Estimated by a model fitted to DFT

Compound & Method & Remark & Work of separation [J/m2] \\
\hline
I41md TaP(103) on Cmc21 MoP2(010) & surrogate r²SCAN+rVV10 & - & 1.7 \\
Pd2B(110) (Pnnm)/Ta3S2(010) (Aem2) interface & surrogate r²SCAN+rVV10 & - & 0.93 \\
I41md TaP(103) on Fm-3m YH2(111) & surrogate r²SCAN+rVV10 & - & 2.02 \\
NbAs2(001) (C2/m)/Mn2Au(110) (I4/mmm) interface & surrogate r²SCAN+rVV10 & - & 2.69 \\
AuSn(0001) (P63/mmc)/CuCl(111)A (F-43m) interface & surrogate r²SCAN+rVV10 & this method failed a lab check: work of separation & 1 \\
F-43m CuI(100) on F-43m LuNiSb(110) & surrogate r²SCAN+rVV10 & - & 1.04 \\
TiN(001)/BaF2(111) stack & surrogate r²SCAN+rVV10 & this method failed a lab check: a work of adhesion's change between two substrates & 0.64 \\
NbAs(001) (I41md)/K2PdCl4(001) (P4/mmm) interface & surrogate r²SCAN+rVV10 & this method failed a lab check: work of separation & 1.9 \\
Pmmn Cu3Al(001) on Pnnm FeAs2(010) & surrogate r²SCAN+rVV10 & this method failed a lab check: work of separation & 1.87 \\
Pd(110) (Fm-3m)/TlInSe2(100) (I4/mcm) interface & surrogate r²SCAN+rVV10 & this method failed a lab check: work of separation & 1.88 \\
Ce(111)/KMgF3(110) stack & surrogate r²SCAN+rVV10 & this method failed a lab check: a work of adhesion's change between two substrates & 0.83 \\
LaSe(100) (Fm-3m)/KCuO2(010) (Cmcm) interface & surrogate r²SCAN+rVV10 & this method failed a lab check: work of separation & 2.47 \\
Hf2S(10-10) (P63/mmc)/Pt2Si(112) (I4/mmm) interface & surrogate r²SCAN+rVV10 & - & 2.82 \\
P-3m1 SiTe2(0001) on Imma Ca3GeO(110) & surrogate r²SCAN+rVV10 & this method failed a lab check: work of separation & 1.44 \\
I4/mcm Cr5B3(101) on P-4m2 AlGaAs2(001) [zincblende (100)] & surrogate r²SCAN+rVV10 & this method failed a lab check: work of separation & 3.08 \\
VIr3(110) (Pm-3m)/NdAlO3(01-12) (R-3c) interface & surrogate r²SCAN+rVV10 & this method failed a lab check: work of separation & 2.15 \\